Machine-learning estimates, not calculations

tetragonal CuAu(101) on top of cubic TiC(100) | ML-estimated r2SCAN+rVV10 | work of separation: 2 J/m²
cubic MgS(100) on top of cubic FeS2(100) | ML-estimated r2SCAN+rVV10 | work of separation: 1.1 J/m²